- KSb2 (C2/m, no. 12), temp. 300 K: ML-r2SCAN+rVV10 lattice thermal conductivity κ_l in the absence of isotopic disorder 1.09 W/m·K
- Sr2Bi2O2Te3 (C2/m, no. 12): ML-r2SCAN+rVV10 predicted electronic band gap 1.12 eV
- hexagonal MoS2 (0001)/TeO3 (01-12): ML-r2SCAN+rVV10 with HSE06 band edges valence band offset ΔE_v (positive if lower in TeO3) 2.80 eV
- YGa in contact with F-terminated diamond (001): ML-r2SCAN with HSE06 band edges (remark: this method failed a lab check) electron injection barrier 0.33 eV
- BaNiBi2Mo2O11 (C2/m, no. 12), temp. 300 K: ML-r2SCAN+rVV10 lattice thermal conductivity κ_l in the absence of isotopic disorder 1.21 W/m·K
- Ti4V2C3 (P-3m1, no. 164), Ti vacancy hopping, path: the easiest: ML-r2SCAN on a learned potential's paths migration energy barrier 2.21 eV
- (021)-oriented NiMoO3 surface (P-1, no. 2), from the bulk band edges: ML-r2SCAN meta-GGA ionization energy 5.41 eV
- Sr4P2O (001)/AlP (110): ML-r2SCAN+rVV10 with HSE06 band edges valence band offset ΔE_v (positive if lower in AlP) 0.71 eV
- Ru (0001) on a X1 oxyorthosilicate-structured La2SiO5 (100) substrate: ML-r2SCAN+rVV10 with HSE06 band edges electron injection barrier 2.78 eV
- Zn2ZrSiO6 (Amm2, no. 38): ML-r2SCAN meta-GGA E_f -2.63 eV atom⁻¹
- Zr5IrTe3 (C2/m): ML-r2SCAN meta-GGA ħω_p 2.29 eV
- non-crystalline Sn18.1Ge7.4In4.3Ta3.7O66.6: ML-r2SCAN meta-GGA (remark: a learned potential made the glass) static dielectric constant ε_0 13.9
- non-crystalline antimony-selenium-sulfur (26 at.% Sb, 36 at.% Se and 38 at.% S): ML-r2SCAN+rVV10 (remark: a learned potential made the glass) modulus of elasticity in tension 17.8 GPa
- TbHg (Pm-3m, no. 221), Hg–Tb antisite pair, charge: 0: ML-r2SCAN meta-GGA formation energy of a close antisite pair 1.92 eV
- NbNi2S3 (P21/m): ML-r2SCAN+rVV10 E_f -0.77 eV atom⁻¹
- (110)-oriented Sc2Ti4B3N3 surface (Cmcm, no. 63): ML-r2SCAN meta-GGA workfunction 3.47 eV